Estimated by a model fitted to DFT

Tl(0001)/PdSi(011) interface by ML-r2SCAN+rVV10 (remark: this method has passed no lab check, and failed one on pairs that react) → ideal work of separation 1.4 J/m^2
rhombohedral Ti5Al2C3(0001) on top of cubic AuZn(110) by ML-r2SCAN+rVV10 → ideal work of separation 3.81 J/m^2
CuPd(110)/BaO-terminated BaSnO3(001) interface by ML-r2SCAN+rVV10 (remark: this method failed a lab check: a work of adhesion's change between two substrates) → ideal work of separation 0.9 J/m^2
tetragonal Y2BiO2(101) on top of CuAu-type NbIr(110) by ML-r2SCAN+rVV10 → ideal work of separation 2.54 J/m^2
tetragonal Sn(110) on top of tetragonal RbAlF4(100) by ML-r2SCAN+rVV10 (remark: this method failed a lab check: work of separation) → ideal work of separation 0.23 J/m^2
hexagonal LaCu2(0001) on top of hexagonal YB2(10-11) by ML-r2SCAN+rVV10 → ideal work of separation 2.74 J/m^2
tetragonal BaTe2(101) on top of M-GdNbO4(110) by ML-r2SCAN+rVV10 → ideal work of separation 0.74 J/m^2
MAX-phase Ti2GaN(10-10) on top of zircon-type HfSiO4(100) by ML-r2SCAN+rVV10 (remark: this method failed a lab check: work of separation) → ideal work of separation 0.79 J/m^2
tetragonal Ni2B(101) on top of orthorhombic InBr(010) by ML-r2SCAN+rVV10 (remark: this method failed a lab check: work of separation) → ideal work of separation 1.3 J/m^2
tetragonal Zr5Te4(110) on top of cubic La2O3(110) by ML-r2SCAN+rVV10 (remark: this method failed a lab check: work of separation) → ideal work of separation 1.08 J/m^2
hexagonal MoN(11-20) on top of trigonal BaMg2P2(0001) by ML-r2SCAN+rVV10 (remark: this method failed a lab check: work of separation) → ideal work of separation 2.1 J/m^2
rutile-type IrO2(110) on top of hexagonal NbB2(10-11) by ML-r2SCAN+rVV10 → ideal work of separation 2.83 J/m^2
cubic Fe(100) on top of B2 NdCd(100) by ML-r2SCAN+rVV10 → ideal work of separation 3.06 J/m^2
P-6m2 WC(10-10) on I4/mcm Hf2Si(001) by ML-r2SCAN+rVV10 → ideal work of separation 5.54 J/m^2
cubic Ir(100) on top of orthorhombic Sr3GeO(010) by ML-r2SCAN+rVV10 (remark: this method failed a lab check: work of separation) → ideal work of separation 2.09 J/m^2
tetragonal NbP(001) on top of cubic CaTe(100) by ML-r2SCAN+rVV10 (remark: this method failed a lab check: work of separation) → ideal work of separation 1.39 J/m^2
hexagonal close-packed Os(10-10) on top of tetragonal Mo2N(100) by ML-r2SCAN+rVV10 → ideal work of separation 4.69 J/m^2
P63/mmc Co(10-11) on Im-3m Ta(111) by ML-r2SCAN+rVV10 → ideal work of separation 4.43 J/m^2
trigonal SiTe2(01-11) on top of monoclinic BiO2(100) by ML-r2SCAN+rVV10 (remark: this method failed a lab check: work of separation) → ideal work of separation 0.21 J/m^2
bcc Cr(110) on top of triclinic Mg2V2O7(010) by ML-r2SCAN+rVV10 (remark: this method failed a lab check: work of separation) → ideal work of separation 2.46 J/m^2
face-centered cubic Al(110) on top of trigonal IrGe4(10-11) by ML-r2SCAN+rVV10 → ideal work of separation 1.7 J/m^2
CaF2-type NiSi2(111) on top of cubic ZnS(110) by ML-r2SCAN+rVV10 (remark: this method failed a lab check: work of separation) → ideal work of separation 0.74 J/m^2
rosiaite-type PbSb2O6(10-12) on top of orthorhombic SrBi2Ta2O9(100) by ML-r2SCAN+rVV10 → ideal work of separation 1.36 J/m^2
monoclinic MoO2(10-1) on top of tetragonal Sn(100) by ML-r2SCAN+rVV10 → ideal work of separation 0.74 J/m^2
cubic LaMg2(111) on top of 1T-PtTe2(0001) by ML-r2SCAN+rVV10 → ideal work of separation 1.62 J/m^2
cubic Laves phase NdMg2(111) on top of cubic NiAl(111) by ML-r2SCAN+rVV10 → ideal work of separation 3.1 J/m^2
cementite-type Cr3C(010) on top of hexagonal SrPd5(11-21) by ML-r2SCAN+rVV10 → ideal work of separation 4.5 J/m^2
cubic Rb2Se(111) on top of wurtzite-derived Mg2PN3(100) by ML-r2SCAN+rVV10 → ideal work of separation 0.38 J/m^2
orthorhombic Sr2Si(010) on top of hexagonal SrAs(10-10) by ML-r2SCAN+rVV10 → ideal work of separation 1.12 J/m^2
hexagonal YSi2(11-20) on top of orthorhombic MgTe2O5(010) by ML-r2SCAN+rVV10 (remark: this method failed a lab check: work of separation) → ideal work of separation 0.89 J/m^2
trigonal Ni2In3(0001) on top of monoclinic PbTi3O7(001) by ML-r2SCAN+rVV10 (remark: this method failed a lab check: work of separation) → ideal work of separation 0.87 J/m^2
orthorhombic Nb2C(100) on top of pyrite-type PdAs2(100) by ML-r2SCAN+rVV10 → ideal work of separation 3.04 J/m^2